Calculated results with some random noise added

Ge on Al's site next to Mg on Al's site in wurtzite AlN (space group P63mc) was studied in approximate HSE06, where its binding energy (isolated defects minus complex) for Ge_Al^{•} + Mg_Al^{×} -> (Ge_Al-Mg_Al)^{•} equals -0.04 eV.